Estimates, from a fitted model

Columns: ML-estimated band gap [eV]; ML-estimated bulk modulus [GPa]; ML-estimated Debye temperature Θ_D [kelvins]
La<sub>0.784</sub>Mn<sub>0.196</sub>BiO<sub>3</sub> 2.13 84 288
EuCdSiSe<sub>4</sub> 2.42 39.6 200
KLuSe<sub>2</sub>O<sub>6</sub> 5.02 33.8 259
CsTi0.5W1.5S6 1.47 20.2 168
Li<sub>9</sub>Ho<sub>13</sub>S<sub>24</sub> 3.08 54 294
Bi0.45Tb0.55VO4 2.62 116 357
Rb<sub>2</sub>Ag<sub>4</sub>O<sub>3</sub> (C2/m) 2.12 35.4 164
Y<sub>4</sub>Te<sub>3</sub>O<sub>4</sub> 1.30 80 277
RbLaSiS<sub>4</sub> 3.91 25.8 226
Ge<sub>0.1</sub>Pb<sub>0.7</sub>Se<sub>0.9</sub>S<sub>0.3</sub> 0.98 29.7 151
Pd<sub>0.99</sub>Pt<sub>0.01</sub>S (P4<sub>2</sub>/m) 1.01 122 283
MnTe0.94S0.94 1.15 43.3 254
PSbSe<sub>4</sub> 1.63 22.5 163
Rb2Zn3S4 (Ibam) 3.85 34.3 250
Ba3Tm2(AsS4)4 2.45 31.3 229
Mg1.07B0.04Ga1.9O4 5.34 181 624
Zr<sub>0.9</sub>O<sub>0.1</sub>S<sub>2</sub> 1.82 45.6 282
BaLi<sub>4</sub>(GdO<sub>3</sub>)<sub>2</sub> 5.33 92 430
Ag<sub>6</sub>As<sub>4</sub>S<sub>9</sub> 1.92 33.1 181
Rb6Nb4O3F20 5.12 23.8 226
Cs2HfWO6 3.61 106 338
BiOH₀.₁₂Br₀.₈₈ 2.71 40.7 163
Ag<sub>6</sub>PO<sub>5</sub>Cl 2.19 71 191
Na6Mn2S5 2.69 33.4 302
Cr<sub>2</sub>SO<sub>6</sub> 2.98 103 554
Sb<sub>2</sub>S<sub>0.1</sub>O<sub>2.9</sub> 3.13 29.1 255
In<sub>0.2</sub>Ga<sub>0.8</sub>CuSe<sub>2</sub> 1.50 64 252
Pr<sub>2</sub>ZnP<sub>2</sub>S<sub>9</sub> 2.98 42.9 275
LaCl<sub>2.7</sub>F<sub>0.3</sub> 6.88 41.1 241
AlMgO2 (R-3m) 4.59 156 779
Cs<sub>2</sub>Ga<sub>2</sub>SiS<sub>6</sub> 3.73 20.1 198
Nd<sub>0.98</sub>La<sub>0.02</sub>P<sub>3</sub>O<sub>9</sub> (C222<sub>1</sub>) 7.57 67 410